Surrogate-model predictions

TiAl(101) coating on B-terminated YB2(0001) / estimated r2SCAN+rVV10 (remark: this method has passed no lab check, and failed one on pairs that react) / interface separation energy 5.78 J m-2
cubic ZrB12(110)/WC-type ZrTe(10-10) interface / estimated r2SCAN+rVV10 / work of separation per unit area 1.26 J m-2
tetragonal Pd4Se(001)/monoclinic ZrS3(001) interface / estimated r2SCAN+rVV10 (remark: this method failed a lab check: work of separation) / work of separation per unit area 1.19 J m-2
hexagonal perovskite Ba5Nb4O15(0001)/rhombohedral YOF(0001) interface / estimated r2SCAN+rVV10 / work of separation per unit area 0.35 J m-2
rhombohedral B6P(0001)/6H SiC(0001)B interface / estimated r2SCAN+rVV10 / work of separation per unit area 5.26 J m-2
Cmce CoGe2(110) on Fm-3m LaH2(110) / estimated r2SCAN+rVV10 / work of separation per unit area 2.1 J m-2
fcc Pt(111)/fluorite CaF2(111) interface / estimated r2SCAN+rVV10 (remark: this method failed a lab check: work of separation) / work of separation per unit area 0.52 J m-2
bcc W(110)/tetragonal Cr5B3(101) interface / estimated r2SCAN+rVV10 / work of separation per unit area 5.91 J m-2
rhombohedral Bi3Se4(0001)/CsCl-type HoHg(111) interface / estimated r2SCAN+rVV10 / work of separation per unit area 2.67 J m-2
tetragonal ZrH2(112)/cubic MgAg(100) interface / estimated r2SCAN+rVV10 / work of separation per unit area 2.05 J m-2
Fm-3m Co(111) on I4/mcm W5Si3(100) / estimated r2SCAN+rVV10 / work of separation per unit area 2.95 J m-2
tetragonal CuGaS2(101)/cubic PbTiO3(110) interface / estimated r2SCAN+rVV10 / work of separation per unit area 0.79 J m-2
cubic Na2S(110)/cubic CsPbBr3(110) interface / estimated r2SCAN+rVV10 / work of separation per unit area 0.47 J m-2
AuCu3-type TmIn3(100)/tetragonal Ba4As2O(001) interface / estimated r2SCAN+rVV10 (remark: this method failed a lab check: work of separation) / work of separation per unit area 0.99 J m-2
Pm-3m CuAu3(110) on Im-3m Li(110) / estimated r2SCAN+rVV10 / work of separation per unit area 2.82 J m-2
Cmcm CrB(021) on P-3m1 Ba5Ta4O15(0001) / estimated r2SCAN+rVV10 (remark: this method failed a lab check: work of separation) / work of separation per unit area 0.59 J m-2
rock-salt ThSe(100)/tetragonal Ti4O5(100) interface / estimated r2SCAN+rVV10 / work of separation per unit area 1.64 J m-2
cubic LaSb(100)/chalcopyrite MgGeP2(110) interface / estimated r2SCAN+rVV10 (remark: this method failed a lab check: work of separation) / work of separation per unit area 0.87 J m-2
cubic TaC(100)/rock-salt PaAs(100) interface / estimated r2SCAN+rVV10 / work of separation per unit area 1.67 J m-2
I-42m Cu2CdSnS4(001) on Amm2 BaTiO3(010) / estimated r2SCAN+rVV10 / work of separation per unit area 0.56 J m-2
L21 Co2MnAl(110)/tetragonal Bi2O2Se(112) interface / estimated r2SCAN+rVV10 (remark: this method failed a lab check: work of separation) / work of separation per unit area 1.51 J m-2
rhombohedral Ba2BiSbO6(01-12)/orthorhombic RuAs2(101) interface / estimated r2SCAN+rVV10 / work of separation per unit area 0.94 J m-2
orthorhombic Pt2Ge3(100)/B2 VTc(110) interface / estimated r2SCAN+rVV10 / work of separation per unit area 3.52 J m-2
orthorhombic PtGe2(110)/cubic KCl(100) interface / estimated r2SCAN+rVV10 (remark: this method failed a lab check: work of separation) / work of separation per unit area 0.25 J m-2